Estimated by a model fitted to DFT

{"formula": "trigonal MgO2H2(0001)/rhombohedral Ba2PCl(01-12)", "xc": "ML-predicted r2SCAN+rVV10", "ideal work of separation [J m-2]": 0.45}
{"formula": "fcc Rh(111)/cubic TbHg(110)", "xc": "ML-predicted r2SCAN+rVV10", "ideal work of separation [J m-2]": 3.76}